formula  space group  functional  room-temperature resistivity [micro-ohm cm]
orthorhombic YSc2O4  No. 63  ML-r2SCAN  56
VScB4  P6/mmm  ML-r2SCAN  8.7
cubic La5TaNb4S11  No. 227  ML-r2SCAN  143
orthorhombic Y2RhPtGa4  No. 38  ML-r2SCAN  29.6
tetragonal Mg5Pd4In  No. 123  ML-r2SCAN  8.0
monoclinic Sc2MoMn3  No. 12  ML-r2SCAN  99
Ta9Cr2Os  Cmmm  ML-r2SCAN  15.6
rhombohedral YRh2Ir  No. 166  ML-r2SCAN  69